If I recall correctly, InAu5 has an ML-estimated melting point of 1100 K.